Predictions of a model fitted to DFT (not calculations)

When a (001)-oriented surface of C$_{12}$H$_8$Cl$_2$N$_4$Ni [P2$_1$/c] (from the bulk band edges) is calculated with ML-r2SCAN+rVV10, the VBM depth below vacuum is 6.69 eV.

When a (001)-oriented surface of Li$_6$NiBi$_2$Te$_7$Pb$_3$O$_{18}$ [P2$_1$/c] (from the bulk band edges) is calculated with ML-DFT-r2SCAN, the VBM depth below vacuum is 5.02 eV.

When a (111)-oriented surface of NiCa$_5$O$_6$ [C2/m] (from the bulk band edges) is calculated with ML-DFT-HSE06, the VBM depth below vacuum is 4.91 eV.

We ran ML-DFT-r2SCAN on the (110) surface of Mg5Nb2O10 [Cmc21] (from the bulk band edges) and found that its VBM depth below vacuum is 6.72 eV.

We ran ML-r2SCAN+rVV10 on the (100) surface of Y3AsTe3 [I4132] (from the bulk band edges) and found that its VBM depth below vacuum is 4.86 eV.

When a (11$\bar{1}$)-oriented surface of C$_4$H$_6$HoFO$_6$ [C2/m] (from the bulk band edges) is calculated with ML-DFT-HSE06 (remark: 4f levels left out), the VBM depth below vacuum is 8.22 eV.

We ran ML-DFT-r2SCAN on a (10-14)-oriented CaMg(HfO₃)₂ surface [R-3, #148] (from the bulk band edges) and found that its VBM depth below vacuum is 7.22 eV.

When a (102)-oriented surface of ZnLu$_2$Se$_4$ [Pnma] (from the bulk band edges) is calculated with ML-r2SCAN+rVV10, the VBM depth below vacuum is 6.09 eV.

When the (11-20) surface of CdBeTe2 [R3m] (from the bulk band edges) is calculated with ML-DFT-HSE06, the VBM depth below vacuum is 5.40 eV.

We ran ML-DFT-HSE06 on the (001) surface of Ag2BeGeTe4 [I-42m] (from the bulk band edges) and found that its VBM depth below vacuum is 4.58 eV.

When a (010)-oriented surface of Na$_2$CsBO$_3$ [Pmmn] (from the bulk band edges) is calculated with ML-DFT-r2SCAN, the VBM depth below vacuum is 2.61 eV.

When a (110)-oriented surface of Ta$_2$ZnBa$_2$O$_8$ [C2/c] (from the bulk band edges) is calculated with ML-r2SCAN+U, the VBM depth below vacuum is 6.03 eV.

When a (0001)-oriented surface of FeMgTeO$_6$ [P312] (from the bulk band edges) is calculated with ML-DFT-HSE06, the VBM depth below vacuum is 8.36 eV.

We ran ML-DFT-HSE06 on a (010)-oriented surface of Bi$_2$ZnLi$_4$ [C222$_1$] (from the bulk band edges) and found that its VBM depth below vacuum is 3.62 eV.

We ran ML-DFT-r2SCAN on a (100)-oriented surface of MnS$_2$ [Pa$\bar{3}$] (from the bulk band edges) and found that its VBM depth below vacuum is 5.07 eV.

We ran ML-DFT-HSE06 on a (02$\bar{2}$1)-oriented surface of GeSi$_7$O$_{16}$ [P3$_1$21] (from the bulk band edges) and found that its VBM depth below vacuum is 9.47 eV.

We ran ML-DFT-HSE06 on a (101)-oriented surface of GaRh$_2$Ta$_2$Sb [I$\bar{4}$2d] (from the bulk band edges) and found that its VBM depth below vacuum is 4.66 eV.

When a (10$\bar{1}$4)-oriented surface of RuKO$_3$ [R$\bar{3}$] (from the bulk band edges) is calculated with ML-DFT-HSE06, the VBM depth below vacuum is 6.21 eV.

When the (114) surface of LuBi2O4Cl [P4/mmm] (from the bulk band edges) is calculated with ML-DFT-HSE06, the VBM depth below vacuum is 6.39 eV.

When a (100)-oriented surface of La$_3$SrSbSe$_4$ [P2/m] (from the bulk band edges) is calculated with ML-DFT-HSE06, the VBM depth below vacuum is 4.29 eV.

We ran ML-r2SCAN+U on a (001)-oriented surface of CrLiF$_6$ [Pnma] (from the bulk band edges) and found that its VBM depth below vacuum is 9.26 eV.

When a (0001)-oriented surface of SnHf$_4$Rb$_4$O$_{12}$ [P$\bar{3}$m1] (from the bulk band edges) is calculated with ML-DFT-r2SCAN, the VBM depth below vacuum is 3.89 eV.

We ran ML-DFT-HSE06 on a (0001)-oriented surface of ZnFe$_2$Sb$_2$P$_6$O$_{24}$ [R$\bar{3}$] (from the bulk band edges) and found that its VBM depth below vacuum is 9.42 eV.

When a (001)-oriented surface of FeAsP [P2/m] (from the bulk band edges) is calculated with ML-DFT-HSE06, the VBM depth below vacuum is 5.55 eV.

We ran ML-DFT-r2SCAN on a (100)-oriented surface of GaLa$_3$OS$_5$ [Pnma] (from the bulk band edges) and found that its VBM depth below vacuum is 6.03 eV.

When the (01-1) surface of MnTaO3F [P-1] (from the bulk band edges) is calculated with ML-DFT-HSE06, the VBM depth below vacuum is 7.17 eV.

We ran ML-DFT-r2SCAN on a (110)-oriented surface of AuCaBaSb [F$\bar{4}$3m] (from the bulk band edges) and found that its VBM depth below vacuum is 3.15 eV.

We ran ML-r2SCAN+U on a (10$\bar{1}$)-oriented surface of Zn$_3$BaO$_6$ [C2/m] (from the bulk band edges) and found that its VBM depth below vacuum is 5.19 eV.

When a (001)-oriented surface of Sn$_2$Sr$_2$As$_3$P [C2] (from the bulk band edges) is calculated with ML-DFT-HSE06, the VBM depth below vacuum is 4.03 eV.

When the (010) surface of LiCeClF4 [C2/m] (from the bulk band edges) is calculated with ML-DFT-HSE06, the VBM depth below vacuum is 8.82 eV.

When a (100)-oriented surface of Mn$_2$O$_3$ [C2/c] (from the bulk band edges) is calculated with ML-DFT-HSE06, the VBM depth below vacuum is 5.79 eV.

When a (100)-oriented surface of Hg$_3$MgS$_4$ [P$\bar{4}$3m] (from the bulk band edges) is calculated with ML-DFT-r2SCAN, the VBM depth below vacuum is 5.92 eV.